| formula | symmetry | system | theory | remark | result |
|---|---|---|---|---|---|
| AlCo8Si4(10-17) surface | No. 166 | - | ML-r²SCAN | - | WF 4.78 eV |
| Zr5Cu4Pd | P4/mmm | Pd and Cu on each other's sites, charge: 0 | ML-r²SCAN | - | formation energy of a close antisite pair 0.06 eV |
| Mg3AsP | No. 221 | C interstitial (C(i)) | an ML model of the study of a defect (r2SCAN+rVV10, against HSE06's band edges) | further charges may be stable | ΔEf of the defect at midgap under optimal growth conditions for its formation 3.34 eV |
| Sc2Sr3O5Se | No. 123 | Sr(i) diffusion, ion charge: 2, path: the easiest | ML-HSE06 on a learned potential's paths | - | migration energy 0.38 eV |
| CuLa3O5 | No. 156 | - | ML-r²SCAN | - | ΔEf -3.13 eV atom⁻¹ |
| Ir2LuSi | No. 141 | vacancy-mediated Si self-diffusion, path: the easiest | ML-r2SCAN on a learned potential's paths | - | migration energy 2.49 eV |
| Ir (111)/1L-ZrS3 contact | - | - | ML-r2SCAN+rVV10 with HSE06 band edges | this method failed a lab check | Ec − EF at the interface 0.26 eV |
| Pt (111) (Fm-3m) contact to Na3Sb (0001) (P63/mmc) | - | - | ML-r2SCAN+rVV10 with HSE06 band edges | this method failed a lab check | Ec − EF at the interface -0.12 eV |